Properties predicted by machine learning for known or invented materials (not first-principles results)

a-Hf–Y–Sr–O (21.5 at.% Hf, 10.9 at.% Y, 4 at.% Sr and 63.5 at.% O) by ML-r²SCAN+rVV10 (remark: a learned potential made the glass) → formation energy -3.8 eV/atom
a-SbSe (atomic ratio Sb:Se = 71:29) by ML-r²SCAN+rVV10 (remark: a learned potential made the glass) → Young's modulus 27 GPa
NaPa₃O₂N₄ (#123), (100) facet by ML-r²SCAN+rVV10 → ionization energy 3.7 eV
CdSiAs₂(101) (I4̄2d)/Gd₃GaO₆(110) (Cmc2₁) interface by ML-r²SCAN+rVV10 (remark: this method failed a lab check) → work of separation 0.7 J/m²
La₄AgMn₃ (#13), (111) facet by ML-r²SCAN+rVV10 → work function 3.0 eV
H impurity in Cu at T = 500 K by ML-DFT-r2SCAN → free energy of segregation to grain boundaries -0.2 eV
P63/mmc MoS2(0001) on P-4m2 CdZnTe2(100) [zincblende (110)] by ML-r²SCAN+rVV10 with HSE06 band edges → valence offset (film less substrate) -0.3 eV
MgGa₂O₄ (#227), interstitial magnesium diffusion, ion charge: 2, path: the easiest by ML-r²SCAN on a learned potential's paths → migration barrier 0.5 eV
Al₈P₉N₆₃ (#42), temperature: 300 by ML-DFT-r2SCAN → mean lattice thermal conductivity with one isotope of each element at 300 K by the Boltzmann equation in r2SCAN 4 W/(m K)
Cd₂GeSiAs₄ (#82), Sr_Cd, defect formation energy minimized over growth conditions by ML-r²SCAN+rVV10 with HSE06 band edges (remark: further charges may be stable) → formation energy with Fermi level in mid gap 1.7 eV
Ga₅Ge (#65), (151) facet by ML-DFT-r2SCAN → work function 4.2 eV
VAl (#123) by ML-DFT-PBEsol → phonon-limited resistivity at 300 K 17 μΩ cm